Surrogate-model predictions

| compound | system | method | result |
|---|---|---|---|
| wurtzite AlN | C on N's site next to Cl on N's site | ML-HSE06 | complex binding energy for total charge -1 0.32 eV |
| zinc-blende GaP | Lu-on-Ga substitution directly beside Cd substituting for Ga | ML-predicted HSE06 | binding energy in the neutral charge state 0.12 eV |
| monoclinic HfO2 | Sc substituting for Hf as a nearest neighbour of the P-on-Hf substitution | ML-predicted HSE06 | fixed-charge binding energy for P_Hf(+1) + Sc_Hf(0) → P_Hf–Sc_Hf(+1) 0.47 eV |
| bixbyite Y2O3 | empty O lattice site as a nearest neighbour of a single Zn atom replacing Y | ML-HSE06 | binding energy (attraction positive) for Zn_Y(0) + v_O(+2) → Zn_Y–v_O(+2) 1.21 eV |